Machine-learning estimates, not calculations

At the ML-estimated r2SCAN+rVV10 level, a copper (110)/titanium disilicide (111) (Fddd) stack shows a work of separation W_sep of 2.8 J/m2.
At the ML-estimated r2SCAN+rVV10 level, a nickel carbide (10-14)/cobalt monosilicide (100) stack shows a work of separation W_sep of 4.2 J/m2.
According to ML-estimated r2SCAN+rVV10, a ThNi2 (10-11)/cadmium chloride (0001) stack (remark: this method failed a lab check: work of separation) has a work of separation W_sep of 0.5 J/m2.
According to ML-estimated r2SCAN+rVV10, a potassium lutetium sulfide (0001)/praseodymium niobate (22-1) stack has a work of separation W_sep of 0.3 J/m2.